Estimates, from a fitted model

Columns: ML-estimated static permittivity; ML-estimated band gap E_g [eV]; ML-estimated T_m [K]
HoMnS$_{3}$: 18.5, 1.25, 1530
Ga3AlSb4: 14.6, 0.97, 1000
KB(HO)$_{4}$: 5.6, 6.57, 685
VSb3O10: 14.5, 3.08, 1285
Mg$_{3}$P$_{8}$Cu$_{6}$Al$_{2}$: 17.2, 1.13, 1308
TaTiBiO$_{6}$: 106, 3.18, 1624
PrSiBO5: 10.1, 6.90, 1743
YTmS$_{3}$: 17.2, 2.43, 1771
LiCaNbO$_{4}$: 14.2, 4.74, 1684
MnF$_{4}$: 5.5, 2.61, 527
Zr$_{0.77}$Ti$_{0.23}$O$_{2}$: 32.8, 3.88, 2263
K$_{2}$NaInW$_{3}$O$_{12}$: 8.0, 4.15, 1154
BiMoHWO8: 26.6, 3.00, 1073
YSiTaO6: 18.5, 4.75, 2104
Li3.12P0.96Ta0.04O4: 5.9, 7.39, 1413
CaTi5S11: 36.4, 0.65, 1395
BeCrSiAs$_{3}$: 16.5, 0.56, 1298
La$_{4}$CeIn$_{2}$Fe$_{2}$O$_{14}$: 26.7, 2.09, 1919
LaTiIrO6: 24.6, 0.70, 1619
Na6Nb2Fe2SeO13: 14.0, 2.26, 1238
Pb$_{0.4}$Ca$_{0.3}$Ba$_{0.018}$Sr$_{0.282}$MoO$_{4}$: 14.1, 3.50, 1448
CaSn$_{3}$SiN$_{6}$: 16.8, 2.38, 1651
Ba$_{0.94}$Ca$_{0.06}$ZrO$_{3}$: 52, 4.88, 2794
Li$_{4}$Hf$_{2}$Si$_{3}$O$_{12}$: 9.5, 6.96, 1810